Every entry in this file is a machine-learned estimate of what the listed functional would return, not a calculated or measured result. Some random noise has been added.

Note on one tellurium atom in place of a host Si atom at the junction of CaGe₂ and Si (111) (remark: an idealized interface): dopant segregation energy with ML-predicted r²SCAN is -1.7 eV.
ML-predicted r²SCAN interfacial dopant segregation energy for interstitial carbon at the interface of SiGe (100) with an overlayer of ZrGe (remark: an idealized interface): about -2.1 eV.
In ML-predicted r²SCAN, the best-site segregation energy (interface minus semiconductor interior) associated with Hf (hcp) on Si (100) with one boron atom in place of a host Si atom at the interface (remark: an idealized interface) is -1.05 eV.
ML-predicted r²SCAN interfacial segregation energy for the V₅Si₃/SiGe (100) heterointerface hosting an extra chromium atom between lattice sites (remark: an idealized interface): about -3.2 eV.
The ML-predicted r²SCAN interfacial segregation energy for a single chromium interstitial at the buried interface of a-Hf₀.₅Zr₀.₅O₁.₄₅N₀.₃₆-covered Si (100) (remark: an idealized interface; a learned potential made the glass) is -0.3 eV.
Applied to the ZrSi₂/Ge (100) interface with interstitial niobium (remark: an idealized interface), ML-predicted r²SCAN gives the interfacial segregation energy (energy at the preferred interface site, taking the semiconductor interior as zero) as -2.56 eV.
With ML-predicted r²SCAN, the segregation energy (energy change on moving the dopant from inside the semiconductor to its most stable interface site) for an interface between ErSi (CrB type) and SiGe (100) containing one sulfur atom in place of a host Si atom (remark: an idealized interface) is -5.0 eV.
